Surrogate-model predictions

hafnium dioxide (Pca2$_{1}$, no. 29), complex of a native oxygen interstitial and aluminum at the hafnium position by ML-DFT-HSE06 → binding energy (positive if they attract) (Al_Hf(0) + O_i(0) → Al_Hf–O_i(0)) 1.07 eV
m-zirconium oxide, complex of carbon at an interstitial site and carbon at the zirconium position by ML-DFT-HSE06 → binding energy (positive if they attract) (C_Zr(0) + C_i(+4) → C_Zr–C_i(+4)) 2.77 eV